Machine-learning estimates, not calculations

- trigonal Sb₂Te (0001) on L12 NbRh₃ (110): surrogate r2SCAN+rVV10 separation work 2.68 J/m2
- half-Heusler VFeSb (110) on rhombohedral MoS₂ (0001): surrogate r2SCAN+rVV10 separation work 0.81 J/m2
- perovskite YCrO₃ (100) on cubic CsAu (110): surrogate r2SCAN+rVV10 separation work 0.92 J/m2
- P21/m Zn3Mo2O9(001) on I222 Ag2BaSnSe4(001): surrogate r2SCAN+rVV10 separation work 1.11 J/m2
- cubic TiRu (110) on trigonal HfS₂ (0001): surrogate r2SCAN+rVV10 (remark: this method failed a lab check: work of separation) separation work 1.96 J/m2
- interface between Fe (110) and ε-TaN-type TaN (10−11): surrogate r2SCAN+rVV10 (remark: this method has passed no lab check, and failed one on pairs that react) ideal work of separation (W_sep) 3.74 J/m2
- Pm-3m TmMg(100) on P63/mmc Ti2AlN(0001): surrogate r2SCAN+rVV10 separation work 3.08 J/m2
- orthorhombic TiGe₂ (111) on hexagonal TiB₂ (10-11): surrogate r2SCAN+rVV10 separation work 2.55 J/m2
- β-Mn-type Mo₃Al₂C (100) on cubic Ir (110): surrogate r2SCAN+rVV10 separation work 5.45 J/m2
- R-3m Sb(0001) on Fm-3m Ir(110): surrogate r2SCAN+rVV10 separation work 2.54 J/m2
- L10 NbIr (101) on C15 MgCu₂ (100): surrogate r2SCAN+rVV10 separation work 3.31 J/m2
- TiSi₂ (021) (Cmcm) on orthorhombic Nb₃B₄ (001): surrogate r2SCAN+rVV10 separation work 3.93 J/m2
- orthorhombic ZrPtGe (100) on cubic CuI (100): surrogate r2SCAN+rVV10 (remark: this method failed a lab check: work of separation) separation work 1.72 J/m2
- cubic ScSb (100) on orthorhombic CuSbS₂ (001): surrogate r2SCAN+rVV10 (remark: this method failed a lab check: work of separation) separation work 0.67 J/m2
- fcc Cu (111) on cubic LaNi₂ (111): surrogate r2SCAN+rVV10 separation work 2.74 J/m2
- interface between Ir (001) and Nb₂C (0001): surrogate r2SCAN+rVV10 (remark: this method has passed no lab check, and failed one on pairs that react) ideal work of separation (W_sep) 6.98 J/m2